Surrogate-model predictions

Calculations on interstitial antimony (Sb(i)) diffusion in YF3 (Pnma, no. 62) (orthorhombic, q=+1) with surrogate HSE06 yield a migration barrier of 0.87 eV.
With ML-r2SCAN, we obtain for migration of the Y(Cu)–V(Cu) pair in Cu (Fm-3m, no. 225) (fcc) a migration barrier of 0.98 eV.
Calculations on Ge migration by the interstitial mechanism in SnO2 (P42/mnm) (rutile, charge 0) with ML-estimated r2SCAN yield a migration barrier of 0.58 eV.
With ML-estimated HSE06, we obtain for interstitial manganese (Mn(i)) diffusion in GeO2 (P3121, no. 152) (α-quartz, q=+3) a migration barrier of 0.39 eV.
With ML-r2SCAN, we obtain for migration of the Si(Zn)–V(Zn) pair in ZnTe (F-43m, no. 216) (zinc-blende, q=0) a migration barrier of 1.85 eV.
With ML-estimated r2SCAN, we obtain for interstitial palladium (Pd(i)) diffusion in TiO2 (P42/mnm, no. 136) (rutile, q=+3) a migration barrier of 0.95 eV.
With ML-predicted r2SCAN, we obtain for interstitial ruthenium (Ru(i)) diffusion in SiC (P63mc, no. 186) (4H, q=+1) a migration barrier of 2.34 eV.
Calculations on interstitial oxygen (O(i)) diffusion in SiGe (F-43m, no. 216) (ordered zinc-blende, q=-2) with estimated r2SCAN yield a migration barrier of 1.78 eV.
With ML-predicted r2SCAN, we obtain for interstitial chromium (Cr(i)) diffusion in Al2O3 (C2/m, no. 12) (θ-phase, q=+1) a migration barrier of 0.4 eV.
With ML-r2SCAN, we obtain for interstitial arsenic (As(i)) diffusion in La2O3 (P-3m1, no. 164) (hexagonal, q=+1) a migration barrier of 1.06 eV.
Calculations on H migration by the vacancy mechanism in Al (Fm-3m) (fcc, on Al's site, paired with a vacancy of Al) with ML-estimated r2SCAN yield a migration barrier of 0.75 eV.
Calculations on As migration by the interstitial mechanism in GaP (F-43m) (zinc-blende, charge +3) with ML-estimated r2SCAN yield a migration barrier of 1.47 eV.
With ML-estimated r2SCAN, we obtain for migration of the C(O)–V(O) pair in Ga2O3 (C2/m, no. 12) (β-phase, q=-2) a migration barrier of 3.57 eV.
With estimated r2SCAN, we obtain for interstitial lithium (Li(i)) diffusion in ZnS (F-43m, no. 216) (zinc-blende, q=+1) a migration barrier of 0.62 eV.
With estimated r2SCAN, we obtain for interstitial chromium (Cr(i)) diffusion in YOF (R-3m, no. 166) (rhombohedral, q=+2) a migration barrier of 2.06 eV.
Calculations on migration of the Hf(Cd)–V(Cd) pair in CdTe (F-43m, no. 216) (zinc-blende, q=-2) with ML-r2SCAN yield a migration barrier of 1.42 eV.